Rough figures, taken from calculations and perturbed at random

According to approximate HSE06, the first-neighbour pair formed by Ga substituting for Zn and an empty In lattice site in crystalline InGaZnO4, with Ga and Zn ordered in rows (remark: Ga_Zn–v_In can rearrange into a lower defect) has a -1/-2 thermodynamic level (from VBM) of 1.72 eV. At the approximate HSE06 level, Al on Hf's site next to W on Hf's site in Hf0.5Zr0.5O2 in hafnia's polar orthorhombic form, with Hf and Zr in alternate (001) planes shows a +2/+1 thermodynamic level (from VBM) of 0.87 eV. According to approximate HSE06, the nearest-neighbour configuration of P at a site normally held by Si and a single Sc atom replacing Si in 4H-SiC in P63mc has a (+1/0) level measured from the valence band maximum of 0.57 eV. At the approximate HSE06 level, the first-neighbour pair formed by the Si-on-Hf substitution and substitutional N on the O site in monoclinic HfO2 (remark: some electrons of N_O–Si_Hf(-2) may be the host's own; some electrons of N_O–Si_Hf(-3) may be the host's own) shows a transition level above valence band (-2/-3) of 5.44 eV. At the approximate HSE06 level, the Ge_C substitutional defect and S on the C sublattice on neighbouring sites in diamond shows a 0/-1 thermodynamic level (from VBM) of 5.28 eV. According to approximate HSE06, the F interstitial with a single N atom replacing O as its nearest neighbour in bixbyite In2O3 (remark: N_O–F_i(+1) can rearrange into a lower defect; the host may rearrange around N_O–F_i(+1); N_O–F_i(0) can rearrange into a lower defect; the host may rearrange around N_O–F_i(0); N_O–F_i can rearrange into a lower defect) has a +1/0 ionization level above the VBM of 2.29 eV. According to approximate HSE06, the V_Si-Li_i pair in α-quartz SiO2 (remark: the host may rearrange around v_Si–Li_i(+1); the host may rearrange around v_Si–Li_i(0)) has a transition level for +1/0 relative to the VBM of 1.94 eV. According to approximate HSE06, Y in place of one Al atom paired with a missing N atom in wurtzite AlN has a +3/+2 charge-state transition energy above the VBM of 0.99 eV. According to approximate HSE06, a nearest-neighbor pair of a Si_Al substitution and a N atom occupying an O site in α-Al2O3 (remark: N_O–Si_Al(+4) may not be converged) has a ε(+4/+3) above the valence band maximum of 0.44 eV. At the approximate HSE06 level, the Al_Ga-V_Ga pair in wurtzite GaN in P63mc shows a location of ε(-2/-3) above the valence band edge of 2.07 eV. At the approximate HSE06 level, C on O's site next to Cl on O's site in monoclinic ZrO2 (remark: the host may rearrange around C_O–Cl_O(+7); C_O–Cl_O(+7) may not be converged; a level of C_O–Cl_O may be missing) shows a ε(+7/+4) above the valence band maximum of 2.52 eV. At the approximate HSE06 level, Hf substituting for Y and the Hf_Y substitutional defect on neighbouring sites in cubic Y2O3 in Ia-3 shows a transition level above valence band (+2/+1) of 4.62 eV.